Surrogate-model predictions

formula, symmetry, case, theory, remark, result
α-quartz germanium dioxide, #152, Ni–Be complex (Ni_i–Be_Ge), estimated HSE06, -, E_bind for (Be_Ge-Ni_i)′ formed from Be_Ge′′ + Ni_i• (isolated defects minus complex) 2.62 eV
zircon-type hafnium silicate, #141, "interstitial Ar diffusion, charge state 0", ML-estimated r²SCAN, -, migration barrier 0.15 eV
ZrO2, P21/c, "B migration by the interstitial mechanism, monoclinic, charge +1", ML-estimated HSE06, -, migration barrier 1.3 eV
carbon, #227, Pd-vacancy complex (V_C–Pd_C), ML-estimated HSE06, shallow levels aren't counted, (-1/0) acceptor level above the valence band 2.08 eV
InGaZnO4, P2/m, "Al on In's site next to Ge on Ga's site, an ordered alloy", ML-estimated HSE06, -, E_bind for (Al_In-Ge_Ga)• formed from Al_In× + Ge_Ga• (isolated defects minus complex) -0.01 eV
quartz (silica), #154, Si–Li complex (Si_i–Li_Si), ML-estimated HSE06, shallow levels aren't counted, (+1/+2) double donor level below the conduction band 6.97 eV
titanium nitride, -, diffusion of the Ni_N-V_N complex, surrogate r²SCAN, -, migration barrier 3.37 eV
indium phosphide, -, "interstitial Mo diffusion, charge state +2", ML-HSE06, -, migration barrier 1.28 eV